A fitted model's guesses (not first-principles results)

[ML-r2SCAN+U shifted to the HSE06 gap] triclinic Sr₂CrPuO₆ (P1̄, triclinic): optical absorption edge at 1 μm⁻¹ (direct transitions only) = 2.50 eV
[ML-r2SCAN shifted to the HSE06 gap] Li2Al2TeSe3 (C2): optical absorption edge at 1 μm⁻¹ (direct transitions only) = 3.93 eV
[ML-r2SCAN shifted to the HSE06 gap] rhombohedral Li₂CdZnF₆ (R3, rhombohedral): optical absorption edge at 1 μm⁻¹ (direct transitions only) = 7.10 eV
[ML-r2SCAN shifted to the HSE06 gap] monoclinic SrAg₈S₅ (P2₁/m, monoclinic): optical absorption edge at 1 μm⁻¹ (direct transitions only) = 1.25 eV